Calculated results with some random noise added

crystal, system, method, result
4H-SiC, boron at a carbon site next to fluorine substituting for carbon, approximate HSE06, binding energy (positive if they attract) (Fermi level at mid-gap) 0.92 eV
corundum (Al2O3), Si substituting for Al paired with a Zn_Al substitution, approximate HSE06, stabilization energy of the pair in Si_Al(+1) + Zn_Al(0) → Si_Al–Zn_Al(+1) -0.1 eV